| Crystal | Space group | Theory | Conduction spin splitting [meV] |
|---|---|---|---|
| C₆H₄CsNO₃ | P2₁/c, #14 | ML-r2SCAN+SOC | 0 |
| BaCs₂Br₄ | I4̄2d, #122 | ML-r2SCAN+SOC | 0 |
| ammonium fluoride (NH₄F) | P4̄3m, #215 | ML-r2SCAN+SOC | 0 |
| AgLaSrO₃ | Cmcm, #63 | ML-r2SCAN+SOC | 0 |